Machine-learning estimates for materials that may not exist:

SnBa7P6 in Ibam, #72 by ML-r2SCAN+rVV10 => bulk-to-shear modulus ratio 2.05
Cu8MgY3 in R3m, #160 by ML-r2SCAN meta-GGA => bulk-to-shear modulus ratio 2.70
InNb2AuSr in I4mm, #107 by ML-r2SCAN meta-GGA => bulk-to-shear modulus ratio 2.66
NiP3 (nickel triphosphide) in Im-3, #204 by ML-r2SCAN meta-GGA => bulk-to-shear modulus ratio 1.53
Fe5Ga6 in Cmmm by ML-r2SCAN meta-GGA => bulk-to-shear modulus ratio 2.04
Ca2Si2Mg in Immm, #71 by ML-r2SCAN meta-GGA => bulk-to-shear modulus ratio 1.34
Zn2Au4La in I4/mmm, #139 by ML-r2SCAN meta-GGA => bulk-to-shear modulus ratio 4.59
Ti4CaO10 in Pmm2, #25 by ML-r2SCAN+U => bulk-to-shear modulus ratio 2.93
ThMg2CuSiGeRh in C2/m, #12 by ML-r2SCAN meta-GGA => bulk-to-shear modulus ratio 1.72
La6O2Se in C2/m by ML-r2SCAN+rVV10 => bulk-to-shear modulus ratio 2.02
CuAl4TeO6 in P-1, #2 by ML-r2SCAN meta-GGA => bulk-to-shear modulus ratio 1.90
Pt2Cu14CoIn35Sr7 in P-3, #147 by ML-r2SCAN meta-GGA => bulk-to-shear modulus ratio 2.23
Al6Au3La2 in P-62m, #189 by ML-r2SCAN meta-GGA => bulk-to-shear modulus ratio 2.51
Eu2O2Se in P-3m1, #164 by ML-r2SCAN meta-GGA => bulk-to-shear modulus ratio 1.99
In4Al3Zr12C4N in Pc, #7 by ML-r2SCAN meta-GGA => bulk-to-shear modulus ratio 1.51
ZnFeCr4O8 in Cm by ML-r2SCAN+U => bulk-to-shear modulus ratio 2.75
HgP2 in P2_1/c, #14 by ML-r2SCAN meta-GGA => bulk-to-shear modulus ratio 2.04
Ru3CaB2 in P4/mmm, #123 by ML-r2SCAN meta-GGA => bulk-to-shear modulus ratio 2.40
Ga2Zn2PmBa in P-3m1, #164 by ML-r2SCAN meta-GGA => bulk-to-shear modulus ratio 1.47
Pd2Ag2CuSc3 in I4mm, #107 by ML-r2SCAN meta-GGA => bulk-to-shear modulus ratio 2.78
Rh3Os9Cr2Zn2 in P2_12_12_1, #19 by ML-r2SCAN meta-GGA => bulk-to-shear modulus ratio 1.81
V2Ti8YN11 in Imm2, #44 by ML-r2SCAN meta-GGA => bulk-to-shear modulus ratio 1.44
Bi3HgBa4O12 in Im-3m, #229 by ML-r2SCAN meta-GGA => bulk-to-shear modulus ratio 2.01
Ni6Nb5Rh in Immm by ML-r2SCAN meta-GGA => bulk-to-shear modulus ratio 3.15
Ba3BiTa2O8 in P-3m1 by ML-r2SCAN+U => bulk-to-shear modulus ratio 2.99
Fe2Pt9Sb in P4/mmm by ML-r2SCAN meta-GGA => bulk-to-shear modulus ratio 3.29
Pt2Pd2Ni9Fe3 in P2/c, #13 by ML-r2SCAN meta-GGA => bulk-to-shear modulus ratio 2.41
ZnY5 in P4/mmm, #123 by ML-r2SCAN meta-GGA => bulk-to-shear modulus ratio 1.56
Sc3Y5Sb8 in R-3m, #166 by ML-r2SCAN meta-GGA => bulk-to-shear modulus ratio 1.64
Ba4Sc2Fe2O11 in Pna21 by ML-r2SCAN+U => bulk-to-shear modulus ratio 1.88
ordered Sr0.5Ca0.5ScGa in P-3m1, #164 by ML-r2SCAN meta-GGA => bulk-to-shear modulus ratio 1.45
AlU4C2Sb in P-6m2, #187 by ML-r2SCAN meta-GGA => bulk-to-shear modulus ratio 1.87